- U$_2$TiC$_2$ (I4/mmm): ML-r2SCAN estimated band gap 0.00 eV
- 3C-SiC(001) contacted by V$_2$AlC: ML-r2SCAN with HSE06 band edges (remark: this method failed a lab check) electron barrier 0.30 eV
- Ce4IrO7 (C2/m): ML-r2SCAN shear modulus 57 GPa
- single-layer SnS supported on Mo(100): ML-r2SCAN+rVV10 unrelaxed work of separation 4.57 J/m²